ThSiAs₂S₇ (P2₁/c, #14) was studied in an ML model of a calculation of effective masses (r²SCAN on HSE06's structure, without spin-orbit coupling), where its mean hole effective mass mh* equals 2.51 m_0.
Within ML-r²SCAN+rVV10 with HSE06 band edges, Mg on the Sb site (Mg_Sb) in Sb₂Se₃ (C2/m, #12) (in the growth limit that most favours this defect) (remark: further charges may be stable) is found to have a formation energy ΔEf with the Fermi level at the center of the bandgap of 0.09 eV.
SrZr₃O₄F₆ (Fm3̄m, #225) was studied in ML-r2SCAN, where its static εr equals 16.4.
La₂MnIrO₆ (P1̄, #2) was studied in ML-HSE06, where its estimated band-gap energy equals 1.27 eV.
Within ML-DD-RSH-CAM, Li on the Be site (Li_Be) in Be₄₉C₁₇N₁₀ (F4̄3m, #216) (remark: further charges may be stable) is found to have a trap level Et − Ev (0/+) of 0.01 eV.
A (010) slab of HfFeB₄ (Pbam, #55) was studied in ML-r2SCAN, where its E_surf equals 3.03 J/m².
Within an ML model of the study of adsorption in HSE06+D4 (starting from r²SCAN's structures), a (112) slab of CrB-type TaB is found to have a HSE06+D4 adsorption energy of oxygen of -2.01 eV.
Within ML-r2SCAN, AgSr₂Se₄ (Pnma, #62) is found to have a formation energy from the elements of -1.29 eV per atom.